# Values estimated by a neural network for possibly hypothetical materials

With ML-DFT (PBEsol), we obtain for CoScSi (P4̄3m, cubic) a bulk modulus of 141 GPa. With ML-r2SCAN meta-GGA, we obtain for OsTc₃Ca₄O₁₂ (P1̄, triclinic) an electron effective mass of 2.4 m_e. With ML-r²SCAN+rVV10, we obtain for Mn₂NiS₄ (Imma, orthorhombic) a bulk modulus of 81 GPa. With ML-r2SCAN meta-GGA, we obtain for In₂Rh (P4/mmm, tetragonal) a bulk modulus of 110 GPa. Calculations on Mg(BC₄N₄)₂·2H₂O (I4̄2d, tetragonal) with ML-r²SCAN+rVV10 yield a formation energy of -0.3 eV/atom. Calculations on amorphous Ge32Si17S51 with an ML model of a learned potential yield a density of 2.7 g/cm³. Calculations on HgCo₂Sr₃Br₄O₄ (I4/mmm, tetragonal) with ML-r²SCAN+U yield an electron effective mass of 1.3 m_e. With ML-r2SCAN meta-GGA, we obtain for amorphous Sb69Sr26Sc5 oxynitride with 30% N (remark: a learned potential made the glass) a formation energy of -1.6 eV/atom. Calculations on Ag₃Ca₂AsO₆ (C2/m, monoclinic) with ML-r2SCAN meta-GGA yield a static dielectric constant of 10. Calculations on amorphous Sc66Y24Si10 oxide with ML-r2SCAN meta-GGA (remark: a learned potential made the glass) yield a formation energy of -3.5 eV/atom. With ML-HSE06 hybrid DFT, we obtain for CaAg₂MgS₄ (C2/c, monoclinic) a formation energy of -0.9 eV/atom. With ML-r2SCAN meta-GGA, we obtain for SnFe₆As (Pm3̄, cubic) a shear modulus of 52 GPa. With ML-r²SCAN, quasi-harmonic to first order, we obtain for KV₃P₂PbO₁₃ (Pnma, orthorhombic) a mean linear thermal expansion at 300 K by r2SCAN of 10 10⁻⁶/K. Calculations on Sn₇In₂ (P3̄1m, trigonal) with ML-r2SCAN meta-GGA yield a formation energy of 0.1 eV/atom. With ML-r²SCAN with HSE06 band edges, we obtain for a Nb₃Os contact on Si (110), with segregated Se (remark: this method failed a lab check) an electron barrier of 0.3 eV. With ML-r²SCAN+U, we obtain for RhNiY₂O₆ (P2₁/c, monoclinic) a shear modulus of 71 GPa. With ML-r2SCAN meta-GGA, we obtain for a-Si₀.₆₄Sr₀.₃₆O₁.₁₉₃N₀.₂₉₈ (remark: a learned potential made the glass) an estimated gap with tail states of 3.5 eV. Calculations on a RuO₂ (110) contact to single-layer SnO with ML-r²SCAN+rVV10 yield a unrelaxed work of separation of 1.6 J/m². With ML-r2SCAN meta-GGA, we obtain for a (101̄0)-oriented surface of Sn₃Y₅ (P6₃/mcm, hexagonal) a work function of 3.8 eV. Calculations on GaSnZr₂ (P6₃/mmc, hexagonal) with ML-r2SCAN meta-GGA yield an estimated band gap of 0.0 eV. Calculations on a (100)-oriented surface of PtSrGe₃ (I4mm, tetragonal) with ML-RPBE yield an adsorption energy of N by RPBE of 0.4 eV. Calculations on germanium at the selenium position (Ge_Se) in Ca₃ZnSe₄ (P4̄3m, cubic) with an ML model of the study of a defect (r²SCAN+rVV10, against HSE06's band edges) (remark: further charges may be stable) yield a defect's formation energy in mid-gap, under the growth that favours it of 3.1 eV. With ML-r2SCAN meta-GGA, we obtain for WTl on amorphous SiO2 (remark: a learned potential made the glass; this method failed a lab check) an effective work function of 3.8 eV. With ML-r2SCAN meta-GGA, we obtain for Ge5Ru3O (P63/mcm) a bulk modulus of 168 GPa.